{"compound": "intermetallic Sc₄ZnGaAl₂", "space_group": "P6̄2m, no. 189", "method": "ML-DFT-r2SCAN", "Drude plasma frequency [eV]": 3.23}
{"compound": "calcium gallium copper silicide (Ca₄Ga₉Cu₇Si₁₄)", "space_group": "R3̄, no. 148", "method": "ML-DFT-r2SCAN", "Drude plasma frequency [eV]": 2.64}
{"compound": "thorium ytterbium titanium oxide (ThYbTi₂O₇)", "space_group": "C2, no. 5", "method": "ML-r2SCAN+U", "Drude plasma frequency [eV]": 0.31}
{"compound": "PtLa₂Ge₂Si", "space_group": "Fmmm, no. 69", "method": "ML-DFT-r2SCAN", "Drude plasma frequency [eV]": 2.73}